Estimates, from a fitted model

Each compound, then its ML-estimated band-gap energy [eV]
PtGeS (Pca21, orthorhombic), 1.15
SnCdK2S4, 2.85
InScCO, 1.38
Ba8Si4Se15, 3.02
AgBi(AsSe3)2, 1.02
CsCe0.92Eu0.08CuS3, 1.49
Cs6Dy4Zr6Sn5S28, 1.81
Rb0.25Cs0.75Br, 6.85